Calculated results with some random noise added

Crystal  Space group  Case  Theory  Remark  Result
3C-SiC  -  P substituting for Si beside B in place of one Si atom  approximate HSE06  at or just beyond a band edge in HSE06  position of the +1/0 level above the VBM 0.03 eV
α-Al2O3  R-3c  single N atom replacing O as a nearest neighbour of the Y-on-Al substitution  approximate HSE06  the host may rearrange around N_O–Y_Al(+3)  +3/+1 charge-state transition energy above the VBM 1.34 eV